Neural-network predictions for known or invented materials (not calculations)

Within ML-DFT-r2SCAN, largely disordered IrPb deposited on a-HfSiO$_4$, interfacial oxygen 7 nm⁻² (remark: a learned potential made the glass) is found to have a unrelaxed work of separation of 1.3 J/m².
Within ML-DFT-r2SCAN, W3Ti on amorphous Al2O3 (remark: a learned potential made the glass) is found to have a unrelaxed work of separation of 3.0 J/m².